Surrogate-model predictions

surrogate r2SCAN+rVV10 gives SrHg(100) [Pm3̄m] on top of LaRu₂(100) [Fd3̄m] an interfacial work of separation of 2.3 J/m^2. surrogate r2SCAN+rVV10 gives P42/mnm RuO2(110) on Pm-3m NdZn(110) an interfacial work of separation of 3.88 J/m^2. surrogate r2SCAN+rVV10 predicts that Zr(101̄1) [P6₃/mmc] on top of Ru(0001) [P6₃/mmc] has an interfacial work of separation of 4.95 J/m^2. surrogate r2SCAN+rVV10 gives P63/mcm Hf5Ge3(10-10) on P63/mmc V2GaC(0001) an interfacial work of separation of 4.64 J/m^2. surrogate r2SCAN+rVV10 predicts that Nb₃Sn(110) [Pm3̄n] on top of V₃S(110) [I4̄2m] has an interfacial work of separation of 4.12 J/m^2. surrogate r2SCAN+rVV10 predicts that KCl(100) [Fm3̄m] on top of BeO₂H₂(001) [P2₁2₁2₁] has an interfacial work of separation of 0.41 J/m^2. surrogate r2SCAN+rVV10 gives TbAs(100) [Fm3̄m] on top of KO(010) [Cmce] (remark: this method failed a lab check: work of separation) an interfacial work of separation of 0.73 J/m^2. surrogate r2SCAN+rVV10 predicts that CoSi₂(110) [Fm3̄m] on top of Ti₃AlC(100) [Pm3̄m] has an interfacial work of separation of 3.65 J/m^2. surrogate r2SCAN+rVV10 gives Be(0001) [P6₃/mmc] on top of CoGe(001) [C2/m] an interfacial work of separation of 3.18 J/m^2. surrogate r2SCAN+rVV10 gives Pt(111) on Ta3N5(011) (pseudobrookite structure) (remark: this method failed its lab check) an interfacial work of separation of 1.88 J/m^2. surrogate r2SCAN+rVV10 gives Ag₂SO₄(011) [Fddd] on top of InSb(110) [F4̄3m] an interfacial work of separation of 0.67 J/m^2. surrogate r2SCAN+rVV10 gives MoO₂(100) [P4₂/mnm] on top of TaON(100) [P2₁/c] (remark: this method failed a lab check: work of separation) an interfacial work of separation of 3.16 J/m^2. surrogate r2SCAN+rVV10 predicts that Cu₂SnTe₃(121) [Imm2] on top of Ta₅Si₃(110) [I4/mcm] has an interfacial work of separation of 2.75 J/m^2. surrogate r2SCAN+rVV10 predicts that Pm-3m AuZn(110) on P-62m Pt2Ge(10-10) has an interfacial work of separation of 2.81 J/m^2. surrogate r2SCAN+rVV10 gives Sn(100) [I4₁/amd] on top of SrSi₆N₈(110) [Imm2] (remark: this method failed a lab check: work of separation) an interfacial work of separation of 1.54 J/m^2. surrogate r2SCAN+rVV10 gives Sr₂Si(100) [Pnma] on top of ZnO(101̄0) [P6₃mc] an interfacial work of separation of 1.64 J/m^2. surrogate r2SCAN+rVV10 gives Ti₂O(0001) [P3̄m1] on top of Mg₂SiO₄(100) [Pnma] (remark: this method failed a lab check: work of separation) an interfacial work of separation of 1.48 J/m^2. surrogate r2SCAN+rVV10 gives a Cu(111) coating on Ca-terminated CaTiO₃(010) (orthorhombic perovskite structure) (remark: this method failed a lab check: a work of adhesion's change between two substrates) an interfacial work of separation of 0.89 J/m^2. surrogate r2SCAN+rVV10 gives IrSi(010) [Pnma] on top of NdCd(111) [Pm3̄m] an interfacial work of separation of 3.13 J/m^2. surrogate r2SCAN+rVV10 predicts that P63mc MoN(10-11) on Im-3m W(110) has an interfacial work of separation of 5.24 J/m^2. surrogate r2SCAN+rVV10 predicts that a Ce(001) coating on LiGaO₂(100) (β-NaFeO2 structure) (remark: this method failed a lab check: a work of adhesion's change between two substrates) has an interfacial work of separation of 2.4 J/m^2. surrogate r2SCAN+rVV10 predicts that an Y(0001) coating on CoSi₂(111) (fluorite structure) (remark: this method has passed no lab check, and failed one on pairs that react) has an interfacial work of separation of 3.89 J/m^2. surrogate r2SCAN+rVV10 gives Zr₅Te₄(110) [I4/m] on top of YP(100) [Fm3̄m] an interfacial work of separation of 0.97 J/m^2. surrogate r2SCAN+rVV10 gives Ga₂O₃(011̄2) [R3̄c] on top of HfGeTe₄(010) [Cmc2₁] an interfacial work of separation of 0.29 J/m^2.